Estimates from a network trained on simulations (not simulated directly):

Crystal; Space group; System; Functional; Result
AgScSeO; I2₁2₁2₁, No. 24; at a temperature of 300 K; ML-r²SCAN; isotopically pure lattice thermal conductivity 1.01 W/(m K)
Na₂RbO₂; Cmc2₁, No. 36; at a temperature of 300 K; ML-r²SCAN; isotopically pure lattice thermal conductivity 1.74 W/(m K)
BaGa₂O₄; Fd-3m, No. 227; at a temperature of 300 K; ML-r²SCAN+U; isotopically pure lattice thermal conductivity 2.33 W/(m K)
TlHoCoS₃; Cmcm, No. 63; at a temperature of 300 K; ML-r²SCAN+rVV10; isotopically pure lattice thermal conductivity 1.13 W/(m K)
GaB2N3; Imm2; temperature: 300; ML-r²SCAN; mean lattice thermal conductivity with one isotope of each element at 300 K by the Boltzmann equation in r2SCAN 99 W/(m K)
CaY₄Si₃O₁₃; P6₃, No. 173; at a temperature of 300 K; ML-r²SCAN; isotopically pure lattice thermal conductivity 1.56 W/(m K)
orthorhombic Ni₃(AsO₄)₂; -; at a temperature of 300 K; ML-r²SCAN+U; isotopically pure lattice thermal conductivity 15.2 W/(m K)
BaCaO2; C2; -; ML-r²SCAN; mean lattice thermal conductivity with one isotope of each element at 300 K by the Boltzmann equation in r2SCAN 2.63 W/(m K)